Surrogate-model predictions

| Formula | Theory | Work of separation (WoS) [J/m2] |
|---|---|---|
| monoclinic BaBiO₃(001) on 6H SiC(0001)A | surrogate r2SCAN+rVV10 | 3.51 |